At the ML-r2SCAN+rVV10 level, 2L-RbNbBr6 (remark: this method failed a lab check) shows a work of separation of 0.232 J/m^2.
According to an ML model of a learned potential, amorphous Ge36Sb15Te49 has a mass density ρm of 5.65 g cm⁻³.
According to ML-r2SCAN, a film of AuTc on a-Al2O3 (remark: a learned potential made the glass; this method failed a lab check) has an effective work function of the metal on the dielectric of 4.70 eV.
At the ML model of the study of adsorption in HSE06 (starting from r2SCAN's structures) level, the (010) surface plane of orthorhombic Ru7Nb3O20 [Pmmn] shows a H adsorption energy (HSE06) of -1.02 eV.
According to ML-HSE06, a substitutional Se impurity at the As site (Se_As) in monoclinic Ba3As14 [P21/c] (remark: further charges may be stable) has an E(0/-1) - E_VBM of 1.35 eV.
According to ML-r2SCAN, the (10-1) surface plane of monoclinic N2InSn [P21/m] has a WF of 4.34 eV.
According to ML-r2SCAN, a film of Al3Pd on a-HfO2 (remark: a learned potential made the glass) has an unrelaxed W_sep of 1.99 J/m^2.
At the ML-DD-RSH-CAM level, Mg on La's site in La2O3 [P-3m1] (remark: further charges may be stable) shows an E(0/-1) - E_VBM of 1.76 eV.